Neural-network predictions for known or invented materials (not first-principles results).

We ran ML-r²SCAN on triclinic Sr3Nb2O8 (space group P1, #1) and found that its static dielectric constant is 14.